{"compound": "AlBe₂CuTe₄", "space_group": "P1", "method": "ML-r2SCAN+rVV10", "cohesive energy [eV/atom]": 3.60}
{"compound": "rock-salt BeS", "method": "ML-r²SCAN", "cohesive energy [eV/atom]": 4.09}
{"compound": "LiZnTe", "space_group": "F-43m", "method": "ML-r²SCAN", "cohesive energy [eV/atom]": 2.37}
{"compound": "Ag₁₀Cu₅SeTl₂", "space_group": "P4₁", "method": "ML-r²SCAN", "cohesive energy [eV/atom]": 3.03}